Ba2K4GeP4 [Fmmm, no. 69] by ML-hybrid DFT (HSE06) -> predicted least direct gap with spin-orbit coupling 1.27 eV
Si6B7P7H36 [R3, no. 146] by ML-DFT (r2SCAN) -> predicted least direct gap with spin-orbit coupling 4.92 eV
Au2CaBa4O8 [I4/mmm, no. 139] by ML-DFT (r2SCAN) -> predicted least direct gap with spin-orbit coupling 1.63 eV
Sr3Sb2S7 [C2/c, no. 15] by ML-hybrid DFT (HSE06) -> predicted least direct gap with spin-orbit coupling 2.84 eV